formula  symmetry  method  remark  result
La<sub>2</sub>VZn  Pmmn  ML-r2SCAN  -  volume 26.1 Å³/atom
CrFe<sub>2</sub>Te<sub>4</sub>S  P2<sub>1</sub>  ML-r2SCAN+rVV10  -  magnetization M 0.001 μB per atom
Lu2Tc3In  P63/mmc  ML-r2SCAN  -  volume 18.8 Å³/atom
amorphous Si38Ge27Se35  -  ML-r2SCAN+rVV10  a learned potential made the glass  mean coordination 3.3